Machine-learning estimates, not calculations

| formula | symmetry | system | method | remark | result |
|---|---|---|---|---|---|
| 4H-SiC | - | carbon–titanium defect pair (C_i–Ti_Si) | ML-HSE | - | pairing energy (positive means attraction) for Ti_Si⁰ + C_i⁺ -> (Ti_Si-C_i)⁺ 0.96 eV |
| cubic Y3Al5O12 | Ia-3d | migration of the C_O–V_O pair, garnet, neutral charge state | ML-estimated r²SCAN | - | migration barrier 1.9 eV |
| sapphire (Al2O3) | - | silicon–iron defect pair (Si_Al–Fe_Al) | ML-HSE | shallow levels aren't counted | (-/2-) level relative to the valence band maximum 7.15 eV |
| wurtzite ZnO | P6_3mc | manganese–magnesium defect pair (Mn_Zn–Mg_Zn) | ML-predicted HSE | shallow levels aren't counted | (2+/+) level relative to the valence band maximum 0.19 eV |